# ML estimates (not first-principles results)

We ran ML-r²SCAN on WNi3Al4Nb3 (space group C2/m) and found that its Poisson ratio is 0.269.
We ran ML-r²SCAN on Ba2Er2O5 (space group Ima2) and found that its Poisson ratio is 0.303.
We ran ML-r²SCAN on Zn2PtTi (space group F-43m) and found that its Poisson ratio is 0.400.
When Y4Ga3In (space group Pmm2) is calculated with ML-r²SCAN, the Poisson ratio is 0.240.